compound; space group; case; method; remark; result
barium zinc pyrophosphate (BaZnP2O7); P-1; Cl atom occupying an O lattice site; ML-HSE06; further charges may be stable; ε(0/1+) − Ev 4.68 eV
LaCuO2; P63/mmc; -; ML-HSE06; -; ε(0) 11.7
NaTaO3/Sr0.5Ca0.5Sn0.25Ti0.75O3 on La0.5Bi0.5AlO3(001); -; -; an ML model of a dielectric-dependent hybrid+SOC; this method failed a lab check; VBO (NaTaO3 relative to Sr0.5Ca0.5Sn0.25Ti0.75O3) -0.29 eV
C16H11IOS2; P-1; -; ML-r²SCAN+rVV10; -; mh* 6.3 m₀
Co3Zn; Pm-3m; -; ML-r²SCAN, quasi-harmonic to first order; -; mean linear thermal expansion coefficient at 300 K from r2SCAN 12.9 ppm/°C
CrTiTe2; Pnma; -; ML-r²SCAN+rVV10; -; enthalpy of formation -0.54 eV/atom
CuSi4Ni2Ag; P-6m2; -; ML-PBEsol+SOC; -; intrinsic resistivity at 300 K 12.1 μΩ-cm
amorphous Si69Ti18Na13 oxide; -; -; ML-r²SCAN+rVV10; a learned potential made the glass; gravimetric density 2.46 g/cm3
LaScO3/LaAlxLu1−xO3 (x = 0.25) heterojunction, pseudomorphic on SrTiO3(001); -; -; an ML model of a dielectric-dependent hybrid+SOC; this method failed a lab check; CBO (LaAl0.25Lu0.75O3 relative to LaScO3) 0.57 eV
R-3m Bi4Se3(0001) on Pm-3m CsBr(110); -; -; ML-r²SCAN+rVV10 with HSE06 band edges; this method failed a lab check; Schottky barrier Φn 3.57 eV
TlAgHgSiS4(110) surface; I-4; -; ML-r²SCAN+rVV10; -; surface energy per unit area 0.40 J/m²
BaAgTeF(101) surface; P4/nmm; from the bulk band edges; ML-r2SCAN; -; ionization potential (IP) 3.89 eV
tetragonal Ta5Si3(110)/tetragonal Cu2CdSnS4(001) junction; -; -; ML-r²SCAN+rVV10; this method failed a lab check; work of separation (WoS) 3.08 J/m²
Hf3Pd gate on a-Al2O3; -; -; ML-r2SCAN; "a learned potential made the glass; this method failed a lab check"; effective work function of the metal on the dielectric 3.72 eV
TiN(001)/Pb-terminated tetragonal perovskite-type PbTiO3(100); -; -; ML-r²SCAN+rVV10; this method failed a lab check; interfacial cleavage energy 0.75 J/m²
Ti2ReO6; Pmn21; -; ML-r2SCAN; -; bulk modulus 236 GPa